Estimated by a model fitted to DFT

wurtzite ZnO (space group P63mc), Y on Zn's site next to interstitial Zn / ML-estimated HSE / pair binding energy (positive = bound) for E<sub>F</sub> at the CBM: -0.24 eV
bixbyite Y<sub>2</sub>O<sub>3</sub>, Cu in an interstitial position next to a Hf substitutional on Y / ML-HSE (remark: shallow levels aren't counted) / E<sub>CBM</sub> - E(0/-1): 0.27 eV
monoclinic HfO<sub>2</sub>, interstitial O next to a Mg substitutional on Hf / ML-predicted HSE / pair binding energy (positive = bound) for (Mg<sub>Hf</sub>-O<sub>i</sub>) (q = -2) from Mg<sub>Hf</sub> (q = -2) + O<sub>i</sub> (q = 0): 0.6 eV
Ga2O3 (space group C2/m), Ni migration by the interstitial mechanism, β-phase, charge +3 / ML-predicted HSE / migration barrier: 0.65 eV
CaF<sub>2</sub> (space group Fm-3m, no. 225), Sc substitutional on Ca next to an I substitutional on F / ML-estimated HSE / pair binding energy (positive = bound) for (I<sub>F</sub>-Sc<sub>Ca</sub>) (q = +4) from I<sub>F</sub> (q = +3) + Sc<sub>Ca</sub> (q = +1): -0.69 eV
anatase (TiO<sub>2</sub>), vanadium in an interstitial position next to a N substitutional on O / surrogate HSE (remark: shallow levels aren't counted) / E(+8/+2) - E<sub>VBM</sub>: 1.8 eV
zinc-blende GaAs (space group F-43m), Cd on Ga's site next to interstitial Cu / ML-HSE / pair binding energy (positive = bound) for (Cd<sub>Ga</sub>-Cu<sub>i</sub>) (q = 0) from Cd<sub>Ga</sub> (q = -1) + Cu<sub>i</sub> (q = +1): 0.48 eV
ZnSe, H in an interstitial position next to a Mg substitutional on Zn / ML-predicted HSE / pair binding energy (positive = bound) for (Mg<sub>Zn</sub>-H<sub>i</sub>) (q = +1) from Mg<sub>Zn</sub> (q = 0) + H<sub>i</sub> (q = +1): 0.17 eV
4H-SiC (space group P63mc), Pt on C's site next to Si on C's site / ML-predicted HSE / pair binding energy (positive = bound) for neutral pair from neutral constituents: 0.4 eV
α-quartz SiO<sub>2</sub>, Zn substitutional on Si next to an As substitutional on Si / ML-predicted HSE / pair binding energy (positive = bound) for (As<sub>Si</sub>-Zn<sub>Si</sub>) (q = +1) from As<sub>Si</sub> (q = +1) + Zn<sub>Si</sub> (q = 0): 0.67 eV
2H-MoS2 (space group P63/mmc), O on S's site next to interstitial F / ML-HSE / pair binding energy (positive = bound) for (O<sub>S</sub>-F<sub>i</sub>) (q = -1) from O<sub>S</sub> (q = 0) + F<sub>i</sub> (q = -1): 0.34 eV
GaN, Cu substitutional on Ga next to a C substitutional on Ga / ML-estimated HSE / pair binding energy (positive = bound) for E<sub>F</sub> at midgap: 1.19 eV
zinc-blende SiGe (space group F-43m), Co on Si's site next to vanadium (V, which isn't a vacancy) on Ge's site, an ordered alloy / estimated HSE / pair binding energy (positive = bound) for (Co<sub>Si</sub>-vanadium<sub>Ge</sub>) (q = -2) from Co<sub>Si</sub> (q = -1) + vanadium<sub>Ge</sub> (q = -1): -0.01 eV
wurtzite AlN (space group P63mc), La on Al's site next to Ti on Al's site / ML-predicted HSE / pair binding energy (positive = bound) for neutral pair from neutral constituents: 0.2 eV
HfZrO4 (space group Pc), N migration by the interstitial mechanism, ordered ferroelectric, charge -1 / estimated r²SCAN / migration barrier: 0.89 eV
InGaZnO4 (space group P2/m), B on In's site next to Se on O's site, an ordered alloy / surrogate HSE (remark: shallow levels aren't counted) / E(+2/0) - E<sub>VBM</sub>: 1.15 eV
MgO, Ti substitutional on Mg next to a P substitutional on Mg / ML-predicted HSE / pair binding energy (positive = bound) for E<sub>F</sub> at the VBM: -1.73 eV
titanium disilicide (space group No. 70), vacancy-mediated I diffusion on the Ti sublattice, C54 / estimated r²SCAN / migration barrier: 4.11 eV
YF3 (space group Pnma), N migration by the interstitial mechanism, orthorhombic, charge -1 / ML-estimated r²SCAN / migration barrier: 0.8 eV
rhombohedral LaAlO3 (space group R-3c), Ta on La's site next to interstitial H / ML-predicted HSE / pair binding energy (positive = bound) for neutral pair from neutral constituents: 2.46 eV
diamond cubic Si (space group Fd-3m), Co on Si's site next to N on Si's site / ML-estimated HSE (remark: shallow levels aren't counted) / E(+1/0) - E<sub>VBM</sub>: 0.1 eV
monoclinic ZrO<sub>2</sub>, Zn substitutional on Zr next to an In substitutional on Zr / ML-HSE / pair binding energy (positive = bound) for (In<sub>Zr</sub>-Zn<sub>Zr</sub>) (q = -3) from In<sub>Zr</sub> (q = -1) + Zn<sub>Zr</sub> (q = -2): -0.22 eV
beta-Si3N4 (space group P63/m), Br on N's site next to interstitial H / surrogate HSE / pair binding energy (positive = bound) for (Br<sub>N</sub>-H<sub>i</sub>) (q = -1) from Br<sub>N</sub> (q = 0) + H<sub>i</sub> (q = -1): 0.61 eV
2H-WSe<sub>2</sub>, Ga substitutional on W next to a Ga substitutional on W / surrogate HSE / pair binding energy (positive = bound) for E<sub>F</sub> at midgap: -0.03 eV
fluorite-type CoSi<sub>2</sub>, migration of the Mo<sub>Si</sub>–Va<sub>Si</sub> pair / ML-r²SCAN / migration barrier: 2.15 eV
cubic diamond (C), Fe in an interstitial position next to a substitutional N impurity / estimated HSE / pair binding energy (positive = bound) for (N<sub>C</sub>-Fe<sub>i</sub>) (q = 0) from N<sub>C</sub> (q = 0) + Fe<sub>i</sub> (q = 0): 2.81 eV
CuAu-I ordered In<sub>0.5</sub>Ga<sub>0.5</sub>As (space group P-4m2, no. 115), Zn substitutional on Ga next to a Hf substitutional on Ga, an ordered alloy / ML-HSE / pair binding energy (positive = bound) for (Hf<sub>Ga</sub>-Zn<sub>Ga</sub>) (q = 0) from Hf<sub>Ga</sub> (q = +1) + Zn<sub>Ga</sub> (q = -1): 0.29 eV
Al2O3 (space group C2/m), Si migration by the interstitial mechanism, θ-phase, charge +2 / surrogate r²SCAN / migration barrier: 0.88 eV
GaSb, Si substitutional on Sb next to a Sc substitutional on Ga / surrogate HSE / pair binding energy (positive = bound) for neutral pair from neutral constituents: 0.08 eV
h-BN, vanadium in an interstitial position next to a Br substitutional on N / surrogate HSE (remark: shallow levels aren't counted) / E<sub>CBM</sub> - E(+4/+3): 4.17 eV
bixbyite In<sub>2</sub>O<sub>3</sub> (space group Ia-3, no. 206), Y substitutional on In next to a Cl substitutional on O / ML-estimated HSE / pair binding energy (positive = bound) for neutral pair from neutral constituents: -0.08 eV
rhombohedral LiTaO<sub>3</sub>, migration of the S<sub>O</sub>–Va<sub>O</sub> pair, q = 0 / ML-r²SCAN / migration barrier: 3.33 eV